Estimates, from a fitted model

For each compound: ML-estimated band-gap energy [eV]; ML-estimated atomic volume [Å³]
NaNd(IO3)4 = 4.27 15.7
MnCa6O8 = 2.89 13.2
CsNa2B0.8Pr0.2O3 = 4.44 15.3
Ba6Tb2Mg3S5O19 = 4.83 15.3
Ti2Cs4As3S3Br15 = 1.83 33
CrVTe2S8 = 1.00 22
BiI0.3Cl0.7O = 2.17 21
PrLi2.91Cs0.09O3 = 5.31 11.3
Hg0.92Cd0.08Se = 0.58 28
Cs2Na0.94Li0.06VO4 = 3.89 19.6
Mg0.6Ni0.4O (Fm-3m, #225) = 3.94 9.3
CuInY4S8 = 2.17 22
KZr1.9Hf0.1BiO6 = 3.41 14.3
LiMg0.94Ca0.06As = 1.47 20
HgK2Se2 = 2.38 32
AgGa0.95In0.05GeS4 = 2.88 22
Pb3InSe4Cl = 1.11 28
Ba2PbSi3 = 0.71 30
GaRhO4 = 0.91 10.2
ZnTi2Br2O10 = 3.18 13.7
Cs2Cd1.7Hg4.3S7 = 1.84 28
Bi3BTeSe9 = 0.77 27
Ta2SeS2Cl2O7 = 2.89 18.1
Ge3Se6W = 1.24 24